Estimated by a model fitted to DFT

film of tetragonal Ta2Si(101) on tetragonal Gd2BiO2(001) by ML-estimated r2SCAN+rVV10 → W_sep 2.57 J/m^2
orthorhombic perovskite-structured NaTaO3(010)–Ce(111) interface by ML-estimated r2SCAN+rVV10 (remark: this method failed a lab check: a work of adhesion's change between two substrates) → W_sep 1.15 J/m^2